amorphous Ca0.9B0.1O1.05/4H-SiC gate stack by ML-r2SCAN with hybrid band edges (remark: a learned potential made the glass; this method failed a lab check) → electron injection barrier -0.45 eV
amorphous Ta2Te5/4H-SiC gate stack by ML-r2SCAN with hybrid band edges (remark: a learned potential made the glass; this method failed a lab check) → electron injection barrier 0.52 eV
amorphous Sc2Mg2O5/Si gate stack by ML-r2SCAN with hybrid band edges (remark: a learned potential made the glass; this method failed a lab check) → electron injection barrier 1.69 eV
amorphous Be0.9Pr0.1O1.05/ML WSe2 gate stack by ML-r2SCAN with hybrid band edges (remark: a learned potential made the glass; this method failed a lab check; 4f levels left out) → electron injection barrier 3.03 eV
amorphous In0.5Si0.5O0.7N0.7/GaN gate stack by ML-r2SCAN with hybrid band edges (remark: a learned potential made the glass; this method failed a lab check) → electron injection barrier -0.18 eV
amorphous Sm2Si2O7/Ge gate stack by ML-r2SCAN with hybrid band edges (remark: a learned potential made the glass; this method failed a lab check; 4f levels left out) → electron injection barrier 3.36 eV
amorphous Zr0.6Y0.4O1.8 on SiGe by ML-r2SCAN with hybrid band edges (remark: a learned potential made the glass; this method failed a lab check) → electron injection barrier 1.79 eV
amorphous Sc2O3/GaAs gate stack by ML-r2SCAN with hybrid band edges (remark: a learned potential made the glass; this method failed a lab check) → electron injection barrier 1.92 eV
amorphous Nd0.8Nb0.2O1.7/GaN gate stack by ML-r2SCAN with hybrid band edges (remark: a learned potential made the glass; this method failed a lab check; 4f levels left out) → electron injection barrier 1.46 eV
amorphous Sr2La2O5/GaN gate stack by ML-r2SCAN with hybrid band edges (remark: a learned potential made the glass; this method failed a lab check) → electron injection barrier 1.36 eV
amorphous Ga2O3/AlGaAs2 gate stack by ML-r2SCAN with hybrid band edges (remark: a learned potential made the glass; this method failed a lab check) → electron injection barrier -0.85 eV
amorphous Zr0.8La0.2O1.9 on GaN by ML-r2SCAN with hybrid band edges (remark: a learned potential made the glass; this method failed a lab check) → electron injection barrier 1.47 eV
amorphous ZrP0.52S1.22/ML WS2 gate stack by ML-r2SCAN with hybrid band edges (remark: a learned potential made the glass; this method failed a lab check) → electron injection barrier 0.63 eV
amorphous Hf0.5Y0.5O1.07N0.46/4H-SiC gate stack by ML-r2SCAN with hybrid band edges (remark: a learned potential made the glass; this method failed a lab check) → electron injection barrier 0.04 eV
amorphous P0.8Y0.2O2.3/4H-SiC gate stack by ML-r2SCAN with hybrid band edges (remark: a learned potential made the glass; this method failed a lab check) → electron injection barrier 4.23 eV
amorphous Y0.9Ti0.1O1.55 on GaAs by ML-r2SCAN with hybrid band edges (remark: a learned potential made the glass; this method failed a lab check) → electron injection barrier 1.80 eV
amorphous BaMgO2/Ge gate stack by ML-r2SCAN with hybrid band edges (remark: a learned potential made the glass; this method failed a lab check) → electron injection barrier 2.27 eV
amorphous Si0.7Ti0.3O2 on 3C-SiC by ML-r2SCAN with hybrid band edges (remark: a learned potential made the glass; this method failed a lab check) → electron injection barrier 2.10 eV
amorphous Hf0.9Sn0.1O1.45N0.36/GaN gate stack by ML-r2SCAN with hybrid band edges (remark: a learned potential made the glass; this method failed a lab check) → electron injection barrier 0.91 eV
amorphous Zr0.5Si0.5O1.22N0.52 on GaN by ML-r2SCAN with hybrid band edges (remark: a learned potential made the glass; this method failed a lab check) → electron injection barrier 1.67 eV
amorphous Y0.7Ti0.3O1.65 on Si by ML-r2SCAN with hybrid band edges (remark: a learned potential made the glass; this method failed a lab check) → electron injection barrier 1.26 eV
amorphous Tm0.9Mg0.1O1.45/GaN gate stack by ML-r2SCAN with hybrid band edges (remark: a learned potential made the glass; this method failed a lab check; 4f levels left out) → electron injection barrier 1.36 eV
amorphous La0.5Be0.5O1.07N0.12 on 4H-SiC by ML-r2SCAN with hybrid band edges (remark: a learned potential made the glass; this method failed a lab check) → electron injection barrier 0.51 eV
amorphous Al2Ca2O5/InP gate stack by ML-r2SCAN with hybrid band edges (remark: a learned potential made the glass; this method failed a lab check) → electron injection barrier 2.66 eV
amorphous Ti0.5Y0.5O1.07N0.46 on monolayer MoS2 by ML-r2SCAN with hybrid band edges (remark: a learned potential made the glass; this method failed a lab check) → electron injection barrier 1.95 eV
amorphous Hf0.6Sm0.4O1.8 on monolayer MoTe2 by ML-r2SCAN with hybrid band edges (remark: a learned potential made the glass; this method failed a lab check; 4f levels left out) → electron injection barrier 2.38 eV
amorphous BaSiO3/GaN gate stack by ML-r2SCAN with hybrid band edges (remark: a learned potential made the glass; this method failed a lab check) → electron injection barrier 2.32 eV
amorphous Y0.9Sc0.1O1.5/Si3Ge gate stack by ML-r2SCAN with hybrid band edges (remark: a learned potential made the glass; this method failed a lab check) → electron injection barrier 1.86 eV
amorphous Ga0.9Y0.1O1.5/GaN gate stack by ML-r2SCAN with hybrid band edges (remark: a learned potential made the glass; this method failed a lab check) → electron injection barrier 0.49 eV
amorphous Si0.7Sn0.3O2 on InGaSb2 by ML-r2SCAN with hybrid band edges (remark: a learned potential made the glass; this method failed a lab check) → electron injection barrier 2.18 eV
amorphous Ti0.7Sc0.3O1.13N0.48/ML MoSe2 gate stack by ML-r2SCAN with hybrid band edges (remark: a learned potential made the glass; this method failed a lab check) → electron injection barrier 0.40 eV
amorphous AlDyO3/GaN gate stack by ML-r2SCAN with hybrid band edges (remark: a learned potential made the glass; this method failed a lab check; 4f levels left out) → electron injection barrier 1.90 eV